Surrogate-model predictions

Compound, Theory, Remark, Interfacial work of separation [J m-2]
P-421m AgYTe2(101) on P-3m1 Li2CeP2(0001), ML-r²SCAN+rVV10, -, 0.48
Cmcm HfSi2(010) on P4/mmm NbRu(110), ML-r²SCAN+rVV10, -, 4.91
cubic K₂PdCl₆(110) with a cubic AlAs(110) overlayer, ML-r²SCAN+rVV10, -, 0.81
C49 ZrSi₂(010) with a cubic Cu₃Au(100) overlayer, ML-r²SCAN+rVV10, -, 4.3
P-3m1 Sc2C(0001) on P63mc MoN(10-10), ML-r²SCAN+rVV10, -, 3.84
cubic CaS(100) with a tetragonal WB(112) overlayer, ML-r²SCAN+rVV10, this method failed a lab check: work of separation, 1.05
orthorhombic FeAl₆(100) with a cubic Sc₃InN(110) overlayer, ML-r²SCAN+rVV10, -, 2.31
hexagonal PtSb(101̄0) with a fcc Al(100) overlayer, ML-r²SCAN+rVV10, -, 1.53
P-62m Pt2Ge(10-10) on Ibam Ba2ZnAs2(010), ML-r²SCAN+rVV10, this method failed a lab check: work of separation, 1.86
Ta₂Si(112)–Ni(111) interface, ML-r²SCAN+rVV10, "this method has passed no lab check, and failed one on pairs that react", 4.67
tetragonal InGaAs₂(001) [zincblende (100)] with a C15 ScNi₂(111) overlayer, ML-r²SCAN+rVV10, this method failed a lab check: work of separation, 2.71
SiO₂(100) [P4₁2₁2] with a hexagonal TiSe(101̄0) overlayer, ML-r²SCAN+rVV10, this method failed a lab check: work of separation, 2.06